Predictions of a model fitted to DFT for materials that may not exist.

Y12LuCo4Ni3Ir2 (space group Immm); ML-r²SCAN; interband ε2 (1.5 eV) 24.8
La5As4O12Cl3 (space group P2/c, No. 13); ML-r2SCAN shifted to the HSE06 gap; birefringence at 589 nm 0.054